Estimated by a model fitted to DFT

## SiC, Co_Si–V_Si complex carrying total charge +2, 4H
ML-predicted r2SCAN results
migration enthalpy: 5.09 eV

## HfO2 (Pca21), nearest-neighbor pair of a missing Hf atom and Br at an O site
ML-HSE06 results
binding energy (positive if they attract) (Br_O(-1) + v_Hf(-4) → Br_O–v_Hf(-5)): 1.43 eV

## HfZrO4 (Pc), Ga atom occupying an O site next to substitutional Mn on the Zr sublattice, an ordered alloy
ML-predicted HSE06 results
binding energy in the neutral charge state: 3.52 eV

## α-Al2O3 (R-3c), In in place of one Al atom paired with a Be_i interstitial
ML-estimated HSE06 results
fixed-charge binding energy (q = +2): 0.13 eV

## wurtzite GaN, substitutional Ca on the Ga site directly beside Se at a site normally held by N
ML-estimated HSE06 results
remark: shallow levels aren't counted
energy of the +1/0 transition above the valence band top: 0.31 eV

## monoclinic ZrO2, La on Zr's site next to interstitial Cl
ML-predicted HSE06 results
binding energy at E_F = mid-gap: 0.54 eV